Estimates from a network trained on simulations for known or invented materials

ML-r2SCAN predicts that Cr and Si on each other's sites in CrSi2 (P6222) (charge: 0) has an energy cost of swapping two nearby atoms of 4.82 eV.

ML-r2SCAN predicts that the Ba–Ge antisite pair in BaCaZn₂Ge₂ (P3̄m1, trigonal) (charge: 0) has an energy cost of swapping two nearby atoms of 5.00 eV.

ML-r2SCAN gives the W–Zn antisite pair in wolframite-type ZnWO₄ (charge: 0) an energy cost of swapping two nearby atoms of 3.58 eV.

ML-r2SCAN predicts that the Ta–Tl antisite pair in TlTaO₃ (P4mm, tetragonal) (charge: 0) has an energy cost of swapping two nearby atoms of 5.22 eV.

ML-r2SCAN predicts that the Ba–La antisite pair in Ba₂LaVO₆ (C2/m, monoclinic) (charge: 0) has an energy cost of swapping two nearby atoms of 1.40 eV.

ML-r2SCAN+rVV10 gives Al and In on each other's sites in In2Al3As5 (Imm2) (charge: 0) an energy cost of swapping two nearby atoms of -0.06 eV.

ML-r2SCAN+U predicts that the Ca–Ba antisite pair in BaCaNb₂O₆ (Pmn2₁, orthorhombic) (charge: 0) has an energy cost of swapping two nearby atoms of 0.08 eV.

ML-r2SCAN+rVV10 predicts that the Cu–Hg antisite pair in Cu₂HgSiS₄ (I4̄2m, tetragonal) (charge: 0) has an energy cost of swapping two nearby atoms of 0.34 eV.

ML-r2SCAN predicts that the Ag–Zn antisite pair in AgInZn (P4mm, tetragonal) (charge: 0) has an energy cost of swapping two nearby atoms of 0.03 eV.

ML-r2SCAN predicts that the Hf–Ru antisite pair in Hf₃Ni₃₁IrRu₂ (P1, triclinic) (charge: 0) has an energy cost of swapping two nearby atoms of -0.20 eV.

ML-r2SCAN predicts that the Pt–Zr antisite pair in Zr₃Pt₄ (R3̄, rhombohedral) (charge: 0) has an energy cost of swapping two nearby atoms of 2.13 eV.

ML-r2SCAN gives the Mo–Ni antisite pair in NiMo (Fd3̄m, cubic) (charge: 0) an energy cost of swapping two nearby atoms of 1.24 eV.

ML-r2SCAN predicts that the Co–Mg antisite pair in MgCoSi (P3̄m1, trigonal) (charge: 0) has an energy cost of swapping two nearby atoms of 2.15 eV.

ML-r2SCAN+U predicts that the Ca–Sr antisite pair in SrCaP₂O₇ (P2₁/c, monoclinic) (charge: 0) has an energy cost of swapping two nearby atoms of 0.35 eV.

ML-r2SCAN predicts that the S–H antisite pair in CsHSO₄ (P2₁/m, monoclinic) (charge: 0) has an energy cost of swapping two nearby atoms of 3.40 eV.

ML-r2SCAN+rVV10 gives the In–Ga antisite pair in GaInSb₂ (R3m, rhombohedral) (charge: 0) an energy cost of swapping two nearby atoms of -0.12 eV.